Estimates from a network trained on simulations.

We ran ML-HSE06 + SOC on the GaP–In0.375Al0.625As0.9375P0.0625 heterointerface, coherently strained to (001)-oriented GaP (remark: this method failed a lab check) and found that its conduction band discontinuity ΔEc (positive if higher in In0.375Al0.625As0.9375P0.0625) is -0.44 eV.

We ran ML-HSE06 + SOC on Si0.96875Sn0.03125/Ge on GaAs(001) (remark: this method failed a lab check) and found that its conduction band discontinuity ΔEc (positive if higher in Ge) is 0.64 eV.

When the GaAsSb (Sb content 50%)–Al0.6875Ga0.3125As0.6875Sb0.3125 heterointerface, coherently strained to (001)-oriented InP is calculated with ML-HSE06 + SOC (remark: this method failed a lab check), the conduction band discontinuity ΔEc (positive if higher in Al0.6875Ga0.3125As0.6875Sb0.3125) is 0.40 eV.

We ran ML-HSE06 + SOC on ZnO/Al0.875Ga0.125N on Mg0.125Zn0.875O(0001) (remark: this method failed a lab check) and found that its conduction band discontinuity ΔEc (positive if higher in Al0.875Ga0.125N) is 1.41 eV.

When the In0.6875Ga0.3125As0.375P0.625–InGaSb (In content 37.5%) heterointerface, coherently strained to (001)-oriented Al0.125Ga0.875As is calculated with ML-HSE06 + SOC (remark: this method failed a lab check), the conduction band discontinuity ΔEc (positive if higher in In0.375Ga0.625Sb) is 0.14 eV.

We ran ML-HSE06 + SOC on the In0.0625Al0.3125Ga0.625N–InAlN (In content 18.75%) heterointerface, coherently strained to (10−10)-oriented Al0.375Ga0.625N (remark: this method failed a lab check) and found that its conduction band discontinuity ΔEc (positive if higher in In0.1875Al0.8125N) is 0.08 eV.

We ran ML-HSE06 + SOC on the In0.0625Ga0.9375P0.125Sb0.875–Hg0.25Zn0.25Cd0.5Te heterointerface, coherently strained to (110)-oriented InP0.5625Sb0.4375 (remark: this method failed a lab check) and found that its conduction band discontinuity ΔEc (positive if higher in Hg0.25Zn0.25Cd0.5Te) is 0.27 eV.

We ran ML-HSE06 + SOC on Ge0.875Sn0.125/Si0.59375Ge0.40625 on Si0.25Ge0.75(110) (remark: this method failed a lab check) and found that its conduction band discontinuity ΔEc (positive if higher in Si0.59375Ge0.40625) is 0.07 eV.

We ran ML-HSE06 + SOC on the InGaAs (In content 43.75%)–InGaSb (In content 18.75%) heterointerface, coherently strained to (001)-oriented InP (remark: this method failed a lab check) and found that its conduction band discontinuity ΔEc (positive if higher in In0.1875Ga0.8125Sb) is 0.71 eV.

We ran ML-HSE06 + SOC on Zn0.75Mg0.25Se/Si0.9375Sn0.0625 on Si0.4375Ge0.5625(001) (remark: this method failed a lab check) and found that its conduction band discontinuity ΔEc (positive if higher in Si0.9375Sn0.0625) is -0.40 eV.

When the Al0.0625Ga0.9375As0.1875Sb0.8125–Al0.25Ga0.75As0.875P0.125 heterointerface, coherently strained to (110)-oriented Al0.5625Ga0.4375As is calculated with ML-HSE06 + SOC (remark: this method failed a lab check), the conduction band discontinuity ΔEc (positive if higher in Al0.25Ga0.75As0.875P0.125) is 0.27 eV.

When the ZnCdSe (Zn content 56.25%)–In0.875Ga0.125As0.6875P0.3125 heterointerface, coherently strained to (001)-oriented Zn0.0625Cd0.5625Mg0.375Se is calculated with ML-HSE06 + SOC (remark: this method failed a lab check), the conduction band discontinuity ΔEc (positive if higher in In0.875Ga0.125As0.6875P0.3125) is -0.35 eV.